{"formula": "monoclinic Sc₂SnTe₄", "sg": "#12", "xc": "ML-r²SCAN + SOC", "spin-splitting parameter α of the valence band [eV Å]": 0.000}
{"formula": "rhombohedral Ca₃SnF₈", "sg": "#166", "xc": "ML-r²SCAN + SOC", "spin-splitting parameter α of the valence band [eV Å]": 0.000}
{"formula": "Fr2CuCl5", "sg": "I4mm", "xc": "ML-r²SCAN + SOC", "spin-splitting parameter α of the valence band [eV Å]": 0.111}
{"formula": "triclinic C₁₀H₉Cl₂Ti₃O₅", "sg": "#2", "xc": "ML-r²SCAN + SOC", "spin-splitting parameter α of the valence band [eV Å]": 0.000}
{"formula": "monoclinic YTiGaBr₁₀", "sg": "#8", "xc": "ML-r²SCAN + SOC", "spin-splitting parameter α of the valence band [eV Å]": 0.142}
{"formula": "triclinic Si₂₆H₃₄I₂Sb₆Ni", "sg": "#2", "xc": "ML-r²SCAN + SOC", "spin-splitting parameter α of the valence band [eV Å]": 0.000}
{"formula": "cubic Cs₂TlPCl₆", "sg": "#225", "xc": "ML-r²SCAN + SOC", "spin-splitting parameter α of the valence band [eV Å]": 0.000}
{"formula": "monoclinic RbKSiO₃", "sg": "#15", "xc": "ML-r²SCAN + SOC", "spin-splitting parameter α of the valence band [eV Å]": 0.000}
{"formula": "SrGd2S(BS3)2", "sg": "P63/m", "xc": "ML-r²SCAN + SOC", "spin-splitting parameter α of the valence band [eV Å]": 0.000}
{"formula": "Ca(BiF4)2", "sg": "C2/m", "xc": "ML-r²SCAN + SOC", "spin-splitting parameter α of the valence band [eV Å]": 0.000}
{"formula": "monoclinic CaLaGaHfO₆", "sg": "#7", "xc": "ML-r²SCAN + SOC", "spin-splitting parameter α of the valence band [eV Å]": 0.085}
{"formula": "hexagonal Mg₅As₃H", "sg": "#193", "xc": "ML-r²SCAN + SOC", "spin-splitting parameter α of the valence band [eV Å]": 0.000}
{"formula": "orthorhombic HgBeSe₂", "sg": "#31", "xc": "ML-r²SCAN + SOC", "spin-splitting parameter α of the valence band [eV Å]": 0.166}
{"formula": "trigonal CaZnMo₂O₈", "sg": "#164", "xc": "ML-r²SCAN + SOC", "spin-splitting parameter α of the valence band [eV Å]": 0.000}
{"formula": "orthorhombic Ca₅Sn₂P₆", "sg": "#55", "xc": "ML-r²SCAN + SOC", "spin-splitting parameter α of the valence band [eV Å]": 0.000}
{"formula": "Mg(NO3)2", "sg": "P-3m1", "xc": "ML-r²SCAN + SOC", "spin-splitting parameter α of the valence band [eV Å]": 0.000}